Neural-network predictions

Nb2MnPt3 intermetallic (Cmmm) was studied in ML-DFT-r2SCAN, where its unscreened intraband plasma energy equals 4.42 eV. Within ML-DFT-r2SCAN, hafnium chromium nitride (HfCrN2) (P-3m1) is found to have an unscreened intraband plasma energy of 3.10 eV. Within ML-DFT-r2SCAN, zirconium chromium silicide (ZrCrSi4) (C2/m) is found to have an unscreened intraband plasma energy of 3.65 eV. Si7Ni16Hg6P4Pt3 (Fm-3m) was studied in ML-DFT-r2SCAN, where its unscreened intraband plasma energy equals 3.25 eV. Within ML-DFT-r2SCAN, La2FeAl intermetallic (P4/mmm) is found to have an unscreened intraband plasma energy of 3.49 eV. Within ML-DFT-r2SCAN, Ho4Sc2Ga4CoRh3 (P-6) is found to have an unscreened intraband plasma energy of 2.44 eV. Y2PS (Pmmn) was studied in ML-r2SCAN+rVV10, where its unscreened intraband plasma energy equals 4.69 eV. Within ML-DFT-r2SCAN, Mg4Mn3Ga intermetallic (R-3m) is found to have an unscreened intraband plasma energy of 4.26 eV. Within ML-DFT-r2SCAN, Zn2Ga3Sn2PdW (Pnma) is found to have an unscreened intraband plasma energy of 4.09 eV. Within ML-DFT-r2SCAN, Hf4IrAg intermetallic (P4/mmm) is found to have an unscreened intraband plasma energy of 3.61 eV. Within ML-DFT-r2SCAN, Nb3Pt2 (I4/mmm) is found to have an unscreened intraband plasma energy of 5.69 eV. V2Mg9Pd intermetallic (P4/mmm) was studied in ML-DFT-r2SCAN, where its unscreened intraband plasma energy equals 3.04 eV.